Neural-network predictions for materials that may not exist (not calculations)

Within ML-DFT (r2SCAN), a neutral Er vacancy defect in AlAu11Er in No. 12 (Er-rich growth conditions) is found to have a formation energy of 3.68 eV.

Within ML-DFT (r2SCAN), a Zr3In contact to AlGaSb2(110) is found to have an interface energy of 0.11 J/m².

Within ML-r2SCAN+rVV10, a-Ti0.61P0.29Si0.1O2.145 (remark: a learned potential made the glass) is found to have a formation energy of -2.99 eV/atom.

Within ML-DFT (r2SCAN), the (331) surface of Ti2AgPd in Fm-3m is found to have a work function of 3.99 eV.

the interface between Ir(001) and Sr2TiO4(001) was studied in ML-r2SCAN+rVV10 with HSE06 band edges, where its electron barrier equals 0.70 eV.

Within ML-r2SCAN+rVV10, CsSH in I4/m is found to have a mean electron effective mass of 0.52 electron masses.

K6Ba3Sb4 in P-62m was studied in ML-hybrid DFT (HSE06), where its predicted band gap equals 1.24 eV.

a-La0.47Hf0.27Ta0.26O1.895 was studied in ML-r2SCAN with HSE06's shift (remark: a learned potential made the glass; this method failed a lab check), where its predicted Tauc gap equals 5.16 eV.

Y2V2BiSb7 in Pbam was studied in ML-DFT (r2SCAN), where its plasma frequency equals 2.83 eV.

the interface between Tl(0001) and ZnAl2O4(001) was studied in ML-r2SCAN+rVV10 (remark: this method failed a lab check), where its work of separation equals 0.49 J/m².

Within ML-HSE06 + spin-orbit coupling, the junction between In0.5625Al0.1875Ga0.25As0.8125P0.1875 and In0.9375Ga0.0625As0.1875P0.8125 (substrate: InP(001)) (remark: this method failed a lab check) is found to have a hole barrier from the first layer into the second of 0.17 eV.

Ru diffusion via vacancies in AuRu2Pd4 in No. 99 (path: the easiest) was studied in ML-r2SCAN on a learned potential's paths, where its migration barrier equals 1.87 eV.